Machine-learning estimates, not calculations

ML-estimated HSE06 gives the Ge_Ga-Zr_Ga complex in crystalline InGaZnO4, with Ga and Zn ordered in rows a binding energy (positive if they attract) (Fermi level at the conduction band's bottom) of -0.25 eV.

estimated HSE06 gives the first-neighbour pair formed by Cu at an interstitial site and Cu substituting for Si in alpha-quartz SiO2 (P3221) a binding energy (positive if they attract) (Cu_Si(-2) + Cu_i(+1) → Cu_Si–Cu_i(-1)) of 3.52 eV.

estimated HSE06 gives the nearest-neighbour pair of Te occupying one Sb site and an interstitial Cr atom in zinc-blende GaSb (F-43m) an equilibrium binding energy at mid-gap of 0.13 eV.

ML-HSE06 gives a complex of In replacing a Ga atom and a Cl_i interstitial in β-Ga2O3 a binding energy (positive if they attract) (In_Ga(0) + Cl_i(-1) → In_Ga–Cl_i(-1)) of 0.3 eV.